Neural-network predictions for real and hypothetical materials.

ML-r2SCAN predicts that lead magnesium zirconium oxide (PbMg₂ZrO₆) in P1 has an estimated E_g of 2.38 eV.
ML-PBEsol predicts that Li₂ScMn₁₂SnH in R3̄m has an estimated E_g of 0.00 eV.
ML-r2SCAN+rVV10 gives Ca3In2Sb4 in Pnnm an estimated E_g of 0.24 eV.
ML-r2SCAN gives the Pd-Rh-Fe compound PdRh₂Fe₆ in Immm an estimated E_g of 0.00 eV.